# Machine-learning estimates for known or invented materials

When MnPd3 in Pm-3m is calculated with ML-r2SCAN, the √⟨v_F²⟩ is 4.60 ×10⁵ m/s. When Mg7In2Cu2Ag in Pm is calculated with ML-r2SCAN, the √⟨v_F²⟩ is 8.7 ×10⁵ m/s. We ran ML-r2SCAN on Ca<sub>5</sub>YZn<sub>2</sub> in Pbam, #55 and found that its √⟨v_F²⟩ is 2.64 ×10⁵ m/s. We ran ML-r2SCAN on SrAl<sub>3</sub> in Cmcm, #63 and found that its √⟨v_F²⟩ is 6.41 ×10⁵ m/s. When Ta<sub>7</sub>Ge<sub>4</sub> in C2/m, #12 is calculated with ML-r2SCAN, the √⟨v_F²⟩ is 3.41 ×10⁵ m/s. We ran ML-r2SCAN on Y<sub>6</sub>Ru<sub>2</sub>Zn in Immm, #71 and found that its √⟨v_F²⟩ is 1.87 ×10⁵ m/s. We ran ML-r2SCAN on TiCo<sub>4</sub>Zn in F-43m, #216 and found that its √⟨v_F²⟩ is 2.58 ×10⁵ m/s. When Y<sub>3</sub>Ga<sub>2</sub> in P4/mbm, #127 is calculated with ML-r2SCAN, the √⟨v_F²⟩ is 2.84 ×10⁵ m/s.